Rough figures, taken from calculations and perturbed at random.

The entry for Fdd2 Sr3P4 (010) on an I4/mmm Ba4Sb2O (001) substrate records the approximate r2SCAN+rVV10 with HSE06 band edges conduction band discontinuity ΔEc (positive if higher in the film) as 0.4 eV.
For reference, the approximate r2SCAN+rVV10 with HSE06 band edges conduction band discontinuity ΔEc (positive if higher in the film) for Pa-3 PtAs2(110) on F-43m LiAlGe(110) is about 0.0 eV.
According to approximate r2SCAN+rVV10 with HSE06 band edges, the conduction band discontinuity ΔEc (positive if higher in the film) for P-4m2 AlInAs2 (100) [zincblende (110)] on a C2/m MnPS3 (001) substrate equals -0.3 eV.
Here the conduction band discontinuity ΔEc (positive if higher in the film) for R-3m Bi4Te3 (10-14) on a F-43m ZnTe (111)B substrate is given by approximate r2SCAN+rVV10 with HSE06 band edges as -2.01 eV.
If you need the conduction band discontinuity ΔEc (positive if higher in the film) for Cmcm SnSe (010) on a Fm-3m CrN (100) substrate, approximate r2SCAN+rVV10 with HSE06 band edges gives about -0.07 eV.
Note on Fm-3m LuN(100) on P4/nmm SrTiN2(001): conduction band discontinuity ΔEc (positive if higher in the film) with approximate r2SCAN+rVV10 with HSE06 band edges is about -0.7 eV.
Within approximate r2SCAN+rVV10 with HSE06 band edges, the conduction band discontinuity ΔEc (positive if higher in the film) for Pnma CuSbS2(001) on Pm-3m SrZrO3(100) comes to about -2.11 eV.
The approximate r2SCAN+rVV10 with HSE06 band edges number for the conduction band discontinuity ΔEc (positive if higher in the film) of P42/mmc PtS(100) on P-62m CaAgAs(0001) is 0.41 eV.
If approximate r2SCAN+rVV10 with HSE06 band edges is used for F-43m GaP (110) on an Ia-3 Gd2O3 (110) substrate (remark: 4f levels left out), the resulting conduction band discontinuity ΔEc (positive if higher in the film) is about 0.1 eV.
Applied to Pnma Bi2S3(100) on P31c Si3N4(10-10), approximate r2SCAN+rVV10 with HSE06 band edges gives the conduction band discontinuity ΔEc (positive if higher in the film) as -3.98 eV.
The approximate r2SCAN+rVV10 with HSE06 band edges functional places the conduction band discontinuity ΔEc (positive if higher in the film) for Pnma SrGd2O4 (001) on a Fm-3m SrTe (100) substrate (remark: 4f levels left out) at 0.78 eV.
Q: What is the approximate r2SCAN+rVV10 with HSE06 band edges conduction band discontinuity ΔEc (positive if higher in the film) for P63/mmc CuAlO2 (10-10) on a F-43m ZnSe (100) substrate? A: 0.0 eV.
In the approximate r2SCAN+rVV10 with HSE06 band edges description of Ia-3 Lu2O3 (110) on a P-43m Cu3TaSe4 (110) substrate, the conduction band discontinuity ΔEc (positive if higher in the film) is about 1.26 eV.
What does approximate r2SCAN+rVV10 with HSE06 band edges give for the conduction band discontinuity ΔEc (positive if higher in the film) of Pm-3m BaSnO3 (110) on a Fm-3m HfO2 (110) substrate? -3.51 eV.
For I41/amd BaCu2O2(100) on I4/m Ba2CaWO6(101), the conduction band discontinuity ΔEc (positive if higher in the film) expected from approximate r2SCAN+rVV10 with HSE06 band edges is about -0.01 eV.
